Estimates for ideal, clean interfaces

Task: estimate the surrogate r2SCAN+rVV10 result for CuAl2(110) on a Fe3Al(110) substrate.
Answer: work of separation 3.08 J/m2

Q: What does surrogate r2SCAN+rVV10 give for Hf(0001) on MgWO4(010) (wolframite type) (remark: this method failed a lab check: a work of adhesion's change between two substrates)?
A: The work of separation is 2.32 J/m2.

Q: What does surrogate r2SCAN+rVV10 give for Pnma PtSi(011) on Fm-3m GeTe(111) (remark: this method failed a lab check: work of separation)?
A: The work of separation is 0.93 J/m2.

Q: What does surrogate r2SCAN+rVV10 give for Cs2ZrCl6(111) on a Cu2MgSiS4(010) substrate?
A: The work of separation is 0.27 J/m2.

Task: estimate the surrogate r2SCAN+rVV10 result for Ta2Se(001) on a BaTe2(112) substrate (remark: this method failed a lab check: work of separation).
Answer: work of separation 0.42 J/m2

Task: estimate the surrogate r2SCAN+rVV10 result for Co2AlSi2(01-11) on a LaRu2(110) substrate.
Answer: work of separation 3.67 J/m2

Q: What does surrogate r2SCAN+rVV10 give for LaPt2(111) on an YIr2(111) substrate?
A: The work of separation is 4.19 J/m2.

Q: What does surrogate r2SCAN+rVV10 give for NbRh3(111) on a RuAl(111) substrate?
A: The work of separation is 4.49 J/m2.

Q: What does surrogate r2SCAN+rVV10 give for I41md NbAs(001) on P-4m2 Si3Ge(110) [diamond structure (100)] (remark: this method failed a lab check: work of separation)?
A: The work of separation is 3.55 J/m2.

Q: What does surrogate r2SCAN+rVV10 give for NiSi(011) on a Mn2Au(001) substrate?
A: The work of separation is 3.31 J/m2.

Task: estimate the surrogate r2SCAN+rVV10 result for Ni2Si(001) on a TiIr3(100) substrate.
Answer: work of separation 4.91 J/m2

Task: estimate the surrogate r2SCAN+rVV10 result for Mo2C(101) on a NbRu(101) substrate.
Answer: work of separation 4.72 J/m2

Task: estimate the surrogate r2SCAN+rVV10 result for Mg2GeO4(110) on a SnO2(100) substrate.
Answer: work of separation 1.75 J/m2

Q: What does surrogate r2SCAN+rVV10 give for TiSi2(010) [Cmcm] on a MgAg(100) substrate?
A: The work of separation is 2.08 J/m2.

Task: estimate the surrogate r2SCAN+rVV10 result for ZrSi(001) on a Pt(111) substrate.
Answer: work of separation 4.64 J/m2

Q: What does surrogate r2SCAN+rVV10 give for HfTe2(0001) on a BeAl2O4(100) substrate (remark: this method failed a lab check: work of separation)?
A: The work of separation is 0.47 J/m2.

Q: What does surrogate r2SCAN+rVV10 give for BaNb4O6(001) on an InP(100) substrate (remark: this method failed a lab check: work of separation)?
A: The work of separation is 1.38 J/m2.

Q: What does surrogate r2SCAN+rVV10 give for Ru(0001) on RhSi(110) (FeSi structure) (remark: this method has passed no lab check, and failed one on pairs that react)?
A: The work of separation is 4.09 J/m2.

Task: estimate the surrogate r2SCAN+rVV10 result for Im-3m Li(110) on Pm-3m PbTiO3(100) (remark: this method failed a lab check: work of separation).
Answer: work of separation 1.92 J/m2

Q: What does surrogate r2SCAN+rVV10 give for R-3m YOF(0001) on Fm-3m BaS(100)?
A: The work of separation is 0.33 J/m2.

Task: estimate the surrogate r2SCAN+rVV10 result for TlF(100) on a RuAl2(101) substrate.
Answer: work of separation 0.62 J/m2

Q: What does surrogate r2SCAN+rVV10 give for SrHBr(001) on a Pb2ZrTiO6(110) [perovskite (100)] substrate?
A: The work of separation is 0.5 J/m2.

Q: What does surrogate r2SCAN+rVV10 give for TaO2(100) on an YSi(001) substrate?
A: The work of separation is 1.54 J/m2.

Task: estimate the surrogate r2SCAN+rVV10 result for Tl(0001) on MoB2(10−14) (rhombohedral MoB2 structure) (remark: this method has passed no lab check, and failed one on pairs that react).
Answer: work of separation 1.58 J/m2